Learned estimates of DFT results for possibly hypothetical materials.

silver beryllium gallium sulfide (AgBe2GaS4) (I-42m) | ML-DFT (r2SCAN) | bulk modulus: 83 GPa
Na<sub>2</sub>GeSe<sub>3</sub> (P2<sub>1</sub>/c, No. 14) | ML-DFT (r2SCAN) | bulk modulus: 19.7 GPa
Pd3O4 (P21/c) | ML-r2SCAN+U | bulk modulus: 182 GPa
C<sub>9</sub>H<sub>10</sub>N<sub>2</sub>OS (P2<sub>1</sub>, No. 4) | ML-DFT (r2SCAN) | bulk modulus: 10.9 GPa
RbGaC9Te2 (Fmmm) | ML-DFT (r2SCAN) | bulk modulus: 60 GPa
Cu<sub>2</sub>P<sub>2</sub>O<sub>7</sub> (P-1, No. 2) | ML-r2SCAN+U+rVV10 | bulk modulus: 84 GPa
Ta<sub>3</sub>Nb<sub>7</sub>Co<sub>2</sub>Sb<sub>3</sub> (P4<sub>2</sub>/mmc, No. 131) | ML-DFT (r2SCAN) | bulk modulus: 180 GPa
Hg2MgTe3 (Ibam) | ML-r2SCAN+rVV10 | bulk modulus: 34.1 GPa
Ba<sub>2</sub>LaCu<sub>2</sub>TaO<sub>8</sub> (P4/mmm, No. 123) | ML-DFT (r2SCAN) | bulk modulus: 142 GPa
HBiF4 (P4/mmm) | ML-r2SCAN+rVV10 | bulk modulus: 72 GPa
Rb<sub>2</sub>NaSnOF<sub>5</sub> (C222<sub>1</sub>, No. 20) | ML-DFT (r2SCAN) | bulk modulus: 42.2 GPa
Sc2Zr (Cmcm) | ML-DFT (r2SCAN) | bulk modulus: 66 GPa
GaLaB12 (Fm-3m) | ML-DFT (r2SCAN) | bulk modulus: 167 GPa
Nd<sub>3</sub>Al<sub>2</sub>Si<sub>3</sub> (Cmcm, No. 63) | ML-DFT (r2SCAN) | bulk modulus: 79 GPa
Ca12TeSe8S3 (P21) | ML-DFT (r2SCAN) | bulk modulus: 51.0 GPa
Ba<sub>3</sub>SnS<sub>5</sub> (P4/mmm, No. 123) | ML-r2SCAN+rVV10 | bulk modulus: 41.6 GPa